Crystal & Symmetry & Theory & Remark & Result \\
\hline
P42/mnm MgH2 (100) covered by P42/mnm TiO2 (100) & - & ML-r2SCAN+rVV10 with HSE06 band edges & - & valence band discontinuity ΔEv (positive if higher in TiO2) -0.31 eV \\
Pm-3m SmRh(110) on Fd-3m Ca2Ta2O7(110) & - & ML-r2SCAN+rVV10 & this method failed a lab check & interface separation energy 1.35 J m-2 \\
SrLa8Si2NiPd7 & P4mm & ML-DFT-r2SCAN & - & bulk modulus K 63 GPa \\
RuAl (110) on top of Mo-terminated cubic perovskite-structured SrMoO3 (001) & - & ML-r2SCAN+rVV10 & this method failed a lab check & work of interfacial separation per unit area 2.52 J m-2 \\
NpO6PaRb & P21 & ML-DFT-r2SCAN & - & heat of formation -3.21 eV atom⁻¹ \\
Co4P2Sc3Si2 & Immm & ML-r2SCAN, quasi-harmonic to first order & - & average linear CTE at 300 K (r2SCAN) 9.3 ppm/K \\
WSSe monolayer (S side down) on a Zn (10-10) electrode & - & ML-r2SCAN+rVV10 with HSE06 band edges & this method failed a lab check & Schottky barrier height for electrons 0.50 eV \\
zinc selenate(131) slab & Cmcm & ML-DFT-r2SCAN & - & VBM depth below vacuum 8.18 eV \\
Au(001) on Nb2O5(110) (B-type pentoxide structure) & - & ML-r2SCAN+rVV10 & this method failed a lab check & work of interfacial separation per unit area 0.72 J m-2 \\
O6Ra4Zr & R-3c & ML-DFT-HSE06 & - & estimated energy band gap 4.17 eV \\
β-Al0.5In0.5GaO3/β-(Al0.75Ga0.25)2O3 heterojunction on a (−201) β-Al0.75In1.25O3 substrate & - & an ML model of a dielectric-dependent hybrid + spin-orbit coupling & this method failed a lab check & valence band discontinuity ΔEv (positive if higher in β-Al0.5In0.5GaO3) 0.62 eV \\
Al2O3–TiO2–Ta2O5 glass (40.6 mol% Al2O3, 49.6 mol% TiO2, 9.8 mol% Ta2O5) & - & ML-r2SCAN+rVV10 & a learned potential made the glass & formation energy -3.21 eV atom⁻¹ \\